{"compound": "I4 Sn1 Sr1", "space_group": "P2/c", "system": "(010) face", "method": "ML-DFT (r2SCAN)", "surface formation energy [J m-2]": 0.09}